Estimates from a network trained on simulations for possibly hypothetical materials (not calculations).

ZnTe/In0.1875Al0.8125As0.5Sb0.5 on GaSb(001) was studied in ML-HSE06 with spin–orbit coupling (remark: this method failed a lab check), where its electron barrier from ZnTe into In$_{0.1875}$Al$_{0.8125}$As$_{0.5}$Sb$_{0.5}$ equals -0.31 eV.
Within ML-DFT (PBEsol), a (10$\bar{1}$0) slab of MoGa$_{2}$ intermetallic [P6$_{2}$22, hexagonal] is found to have a surface formation energy of 1.71 J/m^2.
Within ML-r2SCAN+rVV10 with HSE06 band edges, a Fm$\bar{3}$m CaF$_{2}$(111)/I$\bar{4}$2d CdSnAs$_{2}$(101) stack is found to have a hole barrier from CaF$_{2}$ into CdSnAs$_{2}$ of -5.28 eV.
Within ML-r2SCAN+rVV10, Zn$_{2}$VScInO$_{3}$ [P4/nmm, tetragonal] is found to have a bulk modulus B of 106 GPa.
Ta5Sb4 on AlN(000-1) was studied in ML-r2SCAN with HSE06 band edges (remark: this method failed a lab check), where its Schottky barrier to the conduction band equals 2.61 eV.
a film of Ir(001) on corundum-structured In$_{2}$O$_{3}$(01$\bar{1}$2) was studied in ML-r2SCAN+rVV10 with HSE06 band edges, where its Schottky barrier to the conduction band equals 0.01 eV.
Within ML-r2SCAN+rVV10, Ba$_{2}$BS$_{6}$ [P2$_{1}$/c, monoclinic] is found to have a hole mass of 4.8 m₀.
Sn(100) on Ni2Si(101) (Co2Si structure) was studied in ML-r2SCAN+rVV10 (remark: this method failed a lab check), where its work of separation equals 2.17 J/m^2.
The (102) surface of BaCa2Zn3 [P4/mmm] was studied in ML-RPBE, where its adsorption energy of atomic hydrogen at the GGA-RPBE level equals -0.34 eV.
lithium barium orthophosphate (LiBaPO$_{4}$) [P6$_{3}$, hexagonal] was studied in ML-DFT (r2SCAN), where its high-frequency relative permittivity equals 2.73.
Ba2BN2F [Pnma] was studied in ML-DFT (r2SCAN), where its shear modulus μ equals 17.6 GPa.
La$_{3}$Y intermetallic [I4/mmm, tetragonal] was studied in ML-DFT (r2SCAN), where its intraband plasma frequency equals 3.63 eV.